Machine-learning estimates, not calculations

| compound | space group | case | functional | remark | result |
|---|---|---|---|---|---|
| α-Al2O3 | - | Br_O-Cl_O complex | ML-predicted HSE06 | - | charge-conserving binding energy for Br_O(+2) + Cl_O(+1) → Br_O–Cl_O(+3) -0.17 eV |
| wurtzite ZnO | P63mc | nearest-neighbor pair of a Cu interstitial and F replacing an O atom | estimated HSE06 | - | neutral binding energy -0.36 eV |
| tetragonal rutile SnO2 | - | 1NN complex of the Cl_O substitutional defect with an empty O lattice site | surrogate HSE06 | - | E_B (neutral) 0.42 eV |
| beta-Ga2O3 | - | first-neighbour pair formed by the Mo-on-Ga substitution and substitutional F on the O site | ML-predicted HSE06 | shallow levels aren't counted | +2/+1 level relative to the VBM 2.58 eV |
| HfSiO4 | I41/amd | 1NN complex of the Hf vacancy with Ta occupying one Hf site | surrogate HSE06 | - | binding energy when E_F lies at the valence band's top -0.93 eV |
| polar orthorhombic HfO2 | - | complex of Lu at a Hf site and a Sc atom occupying a Hf site | ML-HSE06 | - | binding energy (attraction positive) for Lu_Hf(0) + Sc_Hf(+1) → Lu_Hf–Sc_Hf(+1) 0.85 eV |
| hexagonal La2O3 | - | nearest-neighbor pair of Se substituting for O and substitutional S on the O sublattice | ML-HSE06 | shallow levels aren't counted | (+8/+6) level measured from the valence band maximum 0.71 eV |
| litharge-type SnO | - | complex of a beryllium atom at an interstitial site and an extra, interstitial iron atom | ML-HSE06 | shallow levels aren't counted | +4/+2 thermodynamic level below the CBM 0.57 eV |
| α-quartz SiO2 | - | Be interstitial next to a Li_i interstitial | ML-predicted HSE06 | shallow levels aren't counted | (+3/+1) level measured from the valence band maximum 3.76 eV |
| diamond cubic Si | - | nearest-neighbor pair of an extra, interstitial silicon atom and a Ni_i interstitial | ML-predicted HSE06 | shallow levels aren't counted | 0/-1 thermodynamic level (from VBM) 1.04 eV |
| bulk hexagonal BN | - | Nb_B-W_B complex | surrogate HSE06 | - | binding energy for E_F pinned at mid-gap 1.12 eV |
| zinc-blende ZnS | - | Y interstitial with charge +3 | ML-estimated r2SCAN | - | activation energy for migration 1.51 eV |
| Hf0.5Zr0.5O2 in hafnia's polar orthorhombic form, with Hf and Zr in alternate (001) planes | - | first-neighbour pair formed by the Zr_O substitutional defect and one N atom in an interstitial position | estimated HSE06 | - | binding energy (positive if they attract) (Zr_O(0) + N_i(-1) → Zr_O–N_i(-1)) 1.27 eV |
| monoclinic ZrO2 | P21/c | Ga on O's site next to interstitial Mn | ML-HSE06 | - | binding energy (positive if they attract) (Fermi level at the conduction band's bottom) 0.38 eV |
| cubic InP | F-43m | vacant In site directly beside Zr at a site normally held by In | ML-predicted HSE06 | shallow levels aren't counted | transition level below conduction band (-1/-2) 0.62 eV |
| zinc-blende AlAs | - | Si at a site normally held by Al as a nearest neighbour of B substituting for Al | ML-predicted HSE06 | - | binding energy (positive if they attract) (Fermi level at the conduction band's bottom) -0.01 eV |
| bixbyite Sc2O3 | - | Cl interstitial in the first coordination shell of substitutional B on the Sc site | ML-predicted HSE06 | shallow levels aren't counted | ε(0/-1) − E_V 3.85 eV |
| quartz-type GeO2 | - | Nb on Ge's site next to a vacancy of O | ML-predicted HSE06 | shallow levels aren't counted | transition level above valence band (0/-1) 5.45 eV |
| ZnTe | F-43m | interstitial Cd diffusion, zinc-blende, charge +2 | surrogate HSE06 | - | activation energy for migration 0.57 eV |
| zinc-blende GaSb | - | Sn_Ga-H_i complex | ML-estimated HSE06 | - | fixed-charge binding energy (q = 0) 0.51 eV |
| crystalline InGaZnO4, with Ga and Zn ordered in rows | - | B_Zn-Y_Zn complex | ML-predicted HSE06 | - | binding energy (positive if they attract) (Fermi level at the conduction band's bottom) -0.03 eV |
| SiC | P63mc | vanadium migration by the interstitial mechanism, 4H, charge +1 | ML-predicted r2SCAN | - | migration barrier 3.09 eV |
| rutile TiO2 | P42/mnm | interstitial N atom and a single Zn atom replacing Ti side by side | estimated HSE06 | - | energy lowering upon pairing, Zn_Ti(-2) + N_i(+1) → Zn_Ti–N_i(-1) 0.47 eV |
| GaN | - | Ti interstitial, q = +1, wurtzite | ML-predicted HSE06 | - | diffusion barrier 1.76 eV |